Surrogate-model predictions for possibly hypothetical materials (not calculations).

Cs2ZnSe2 (Ibam) | ML-r2SCAN+rVV10 | hole mass: 2.4 m_e
tetragonal AgAlSe2(103) grown on tetragonal PtS(101) | ML-r2SCAN+rVV10 with HSE06 band edges | valence offset (film less substrate): -0.3 eV
TcV3B4 (103) (Pmm2, No. 25) | ML-DFT (r2SCAN) | surface energy: 3.3 J/m2
Mg8TeSe7 (F-43m, No. 216), pair of Te_Mg and Mg_Te antisite defects, charge: 0 | ML-DFT (r2SCAN) | energy to exchange two nearby atoms: 5.8 eV